Estimates, from a fitted model

ML-estimated highest phonon frequency ω_max [cm⁻¹]:
TaSiP, 474
LiO2F, 1051
K3RuO8, 913
KLiFeAsO4F, 962
AuAsTe, 211
tetragonal KBrCl4 (I4/mcm, tetragonal), 377
SrLiP, 389
LiVAs2Se6, 380
AgCuC2, 1570
KPd2ICl4, 346
CsAgAu2, 177
Mo1.8W0.2Se4, 358
FePdO2, 685
Cs2Rb4CoPd2Br12, 251
Cd2NiWO6, 802
Na2CuMo2O8, 939